Machine-learning estimates, not calculations

According to estimated hybrid DFT (HSE06), the complex formed by a nickel interstitial and a chlorine-for-carbon substitution in 3C-carborundum [F4̄3m] (remark: shallow levels aren't counted) has a transition level above valence band (+2/+1) of 1.57 eV.